# ML estimates (not calculations)

Crystal & Space group & Functional & B [GPa] \\
\hline
In$_{5}$Y$_{4}$La & P4/mmm & ML-DFT-r2SCAN & 59 \\
NiZn$_{5}$Sc$_{3}$Mg$_{3}$ & R3m & ML-DFT-r2SCAN & 76 \\
ZnZr$_{4}$C$_{2}$ & Cmcm & ML-DFT-r2SCAN & 153 \\
Ir$_{4}$PtTa$_{3}$Ba$_{2}$ & P-4m2 & ML-DFT-r2SCAN & 124 \\
TbIrZn2 & Immm & ML-DFT-r2SCAN & 112 \\
IrCu$_{10}$Ga$_{5}$Zn$_{2}$ & I4/m & ML-DFT-r2SCAN & 138 \\
AuNaBr$_{4}$ & P2$_{1}$/c & ML-r²SCAN+rVV10 & 16 \\
Al$_{11}$GaY & C2/m & ML-DFT-r2SCAN & 83 \\